Estimated by a model fitted to DFT

crystal; theory; remark; result
Cu15Si4(110)/CoAl(110) stack; surrogate r2SCAN+rVV10; -; ideal work of separation (W_sep) 3.43 J/m²
hexagonal La(0001)/fcc Co(100) stack; surrogate r2SCAN+rVV10; -; ideal work of separation (W_sep) 3.39 J/m²
LaCuOSe(101)/MoO3(100) stack; surrogate r2SCAN+rVV10; -; ideal work of separation (W_sep) 0.74 J/m²
Nb(110) on Sc-ended ScB2(11−21) (aluminium diboride structure); surrogate r2SCAN+rVV10; this method has passed no lab check, and failed one on pairs that react; separation work 2.72 J/m²